# Machine-learning estimates (not simulated directly)

ML-r²SCAN run on FeCu (space group P21/c) finished: direction-averaged coefficient of linear thermal expansion (CLTE) at 300 K = 14.0 ppm/K
ML-r²SCAN run on LiMgRhH6 (space group P2_12_12_1, no. 19), calculated at 300 K finished: lattice thermal conductivity κ_pure of isotopically pure material = 3.4 W/(m·K)
ML-r²SCAN+rVV10 run on melt-quenched amorphous La2O3-SnO2-SiO2-Al2O3 (20 mol% SnO2, 13.3 mol% SiO2 and 3.3 mol% Al2O3, balance La2O3) (remark: a learned potential made the glass) finished: formation energy per atom = -3.41 eV atom⁻¹
ML-r²SCAN run on La3Ni2Ir7 (space group Pm, no. 6) finished: formation energy per atom = -0.59 eV atom⁻¹
ML-r²SCAN with HSE06 band edges run on MgAl2SiAs4 (space group Pc, no. 7), silicon on the aluminum site (Si(Al)) (remark: further charges may be stable) finished: (0/+) thermodynamic transition level above the valence band edge = 1.91 eV
ML-r²SCAN run on Sr11Os4O24 (space group C2/c) finished: CBM effective mass = 11.1 mₑ
ML-r²SCAN+rVV10 with HSE06 band edges run on SrZnGa2S5 (space group P1, no. 1), strontium on the zinc site (Sr(Zn)), under the most favorable growth conditions for the defect (remark: further charges may be stable) finished: ΔHf (EF = E_VBM + Eg/2) = 1.61 eV
ML-r²SCAN+rVV10 run on SrF2(110) (fluorite type)–Cu(001) interface (remark: this method failed a lab check) finished: ideal work of separation = 0.49 J/m^2
ML-r²SCAN+rVV10 run on ML Bi2Te3 supported on Os(0001) finished: work per unit area to rigidly separate the interface = 1.92 J/m^2
ML-r²SCAN+rVV10 with HSE06 band edges run on rhombohedral Sr2NI(0001) on top of β-ZrMo2O8(20-1) finished: valence band step from ZrMo2O8 to Sr2NI = 2.75 eV
ML-r²SCAN run on melt-quenched amorphous ZrO2-HfO2-La2O3 (molar ratio 59.9:38.6:1.5) (remark: a learned potential made the glass) finished: low-frequency dielectric constant = 22.3
ML-GGA-PBEsol run on Sc15VRu8OsPt7 (space group R3m) finished: estimated energy gap = 0.00 eV
ML-r²SCAN+rVV10 with HSE06 band edges run on orthorhombic PdP2O6(010) on top of hexagonal MoSe2(0001), coincidence cell 2 finished: valence band step from MoSe2 to PdP2O6 = -2.55 eV
ML-r²SCAN run on Mn3Fe4Pd9 (space group Pm-3m, no. 221) finished: bulk modulus B0 = 163 GPa
an ML model of a dielectric-dependent hybrid + spin-orbit coupling run on Y0.5Bi0.5ScO3/Sr0.5Pb0.5TiO3 (substrate: LaInO3(001)) (remark: this method failed a lab check) finished: conduction band step from Y0.5Bi0.5ScO3 to Sr0.5Pb0.5TiO3 = -1.36 eV
ML-r²SCAN with HSE06 band edges run on RbCuCdF6 (space group Imma, no. 74), fluorine-site vacancy (V(F)), under the most favorable growth conditions for the defect (remark: further charges may be stable) finished: ΔHf (EF = E_VBM + Eg/2) = 0.24 eV
an ML model of a dielectric-dependent hybrid + spin-orbit coupling run on KSbO3/Sr0.5Ca0.5TiO3 (substrate: CaZr0.75Ti0.25O3(001)) (remark: this method failed a lab check) finished: valence band step from Sr0.5Ca0.5TiO3 to KSbO3 = -0.73 eV
ML-r²SCAN run on Lu6MoBi2 (space group P-62m, no. 189) finished: estimated energy gap = 0.00 eV
ML-r²SCAN+rVV10 run on monolayer BiOI on Au(110) finished: work per unit area to rigidly separate the interface = 0.52 J/m^2
ML-r²SCAN run on Sc2VN3 (space group Immm, no. 71) finished: resistivity ρ at 300 K = 60 micro-ohm cm
ML-r²SCAN+rVV10 with HSE06 band edges run on tetragonal WO3(001) covered by rhombohedral Sb(0001) (remark: this method failed a lab check) finished: Schottky barrier height for electrons = -0.40 eV
ML-r²SCAN run on CrNi9Si2 (space group P4/mmm, no. 123), neutral silicon-site vacancy (V(Si)), under silicon-rich conditions finished: ΔEf = 3.27 eV
ML-r²SCAN run on LiPbPO4 (space group Pna2_1, no. 33) finished: average LTC at 300 K excluding isotope scattering, from r2SCAN Boltzmann transport calculations = 1.15 W/(m·K)
ML-GW (G₀W₀@r²SCAN) run on Zn4Se3S (space group R3m, no. 160) finished: estimated energy gap = 2.82 eV